# Values estimated by a neural network for materials that may not exist (not simulated directly)

compound	symmetry	case	theory	work function [eV]
Pt6Ge	No. 15	(021) surface	ML-r²SCAN	5.41